Machine-learning estimates, not calculations

ML-HSE06 run on diamond, one O atom in an interstitial position next to an extra Cl atom between lattice sites finished: Fermi-level-dependent binding energy at the valence band's top = 2.16 eV
estimated HSE06 run on monoclinic ZrO2, S occupying one O site with the Zr monovacancy as its nearest neighbour finished: binding energy, neutral complex from neutral partners = 5.05 eV
estimated HSE06 run on anatase TiO2 (I41/amd), tungsten atom occupying a titanium site beside a magnesium atom occupying a titanium site finished: association energy for Mg_Ti(-2) + W_Ti(+2) → Mg_Ti–W_Ti(0) = 0.53 eV
estimated HSE06 run on monoclinic HfO2, first-neighbour pair formed by an extra Co atom between lattice sites and N at an interstitial site finished: binding energy of the pair in charge state +1 = 1.23 eV
ML-estimated HSE06 run on rutile SnO2, N on O's site next to interstitial N finished: neutral binding energy = 1.18 eV
surrogate DFT-HSE06 run on Si-I, pair made of the vanadium interstitial and the vanadium interstitial finished: binding energy (positive if they attract) (Fermi level at the valence band's top) = -0.17 eV
ML-HSE06 run on h-BN (P63/mmc), nearest-neighbour pair of the O interstitial and Al occupying one B site finished: energy released by the reaction Al_B(0) + O_i(0) → Al_B–O_i(0) = 0.91 eV
estimated HSE06 run on 4H-SiC (P63mc), nearest-neighbor pair of an oxygen atom at an interstitial site and substitutional antimony on the carbon sublattice finished: reaction energy gain for Sb_C(+2) + O_i(+1) → Sb_C–O_i(+3) = 0.16 eV
ML-estimated HSE06 run on wurtzite AlN, As on N's site next to Ca on Al's site finished: complex binding energy, As_N(+1) + Ca_Al(0) → As_N–Ca_Al(+1) = 1.4 eV
surrogate HSE06 run on Hf0.5Zr0.5O2 in hafnia's polar orthorhombic form, with Hf and Zr in alternate (001) planes, interstitial Cu next to interstitial F finished: complex binding energy, Cu_i(+2) + F_i(-1) → Cu_i–F_i(+1) = 0.64 eV
ML-HSE06 run on sinoite (Si2N2O), complex of substitutional zinc on the silicon sublattice and an oxygen vacancy finished: binding energy when E_F lies at the valence band's top = 1.77 eV
estimated HSE06 run on β-Si3N4 (P63/m), nearest-neighbor pair of interstitial Na and a C_N substitution finished: complex binding energy for total charge -2 = -0.12 eV